Predictions of a model fitted to DFT for possibly hypothetical materials

When Cr incorporated on the Mg sublattice (CrMg) in Mg3Se2O (Cc, no. 9) is calculated with ML-r2SCAN+rVV10 with HSE06 band edges (remark: further charges may be stable), the trap level Et − Ev (0/-) is 3.21 eV.
When In on Sn's site in Ag2CdSnS4 (Pc) is calculated with ML-HSE (remark: further charges may be stable), the trap level Et − Ev (0/-) is 0.11 eV.
We ran ML-r2SCAN with HSE06 band edges on an O interstitial (O(i)) in Sc3Ga3SiGe2O15 (P-1, no. 2) (remark: further charges may be stable) and found that its trap level Et − Ev (0/-) is 2.63 eV.
We ran ML-r2SCAN+rVV10 with HSE06 band edges on Cr incorporated on the Be sublattice (CrBe) in BeCl2 (beryllium chloride) (Ibam, no. 72) (remark: further charges may be stable) and found that its trap level Et − Ev (0/-) is 5.68 eV.